# ML estimates for possibly hypothetical materials (not calculations)

crystal; space group; method; absorption of a small sphere in water (700 to 1350 nm) [μm²/μm³]
cubic YCu3Pd; Pm-3m; ML-DFT (r2SCAN); 5.8
cubic CaYIr2; Fm-3m; ML-DFT (r2SCAN); 5.1